Surrogate-model predictions

1. P4/nmm SnO(001) on I41/a BaMoO4(112): surrogate r2SCAN+rVV10 work of separation 0.4 J/m^2